ML-r2SCAN+U gives NiIrF6 (space group No. 148) a predicted band gap of 0.5 eV.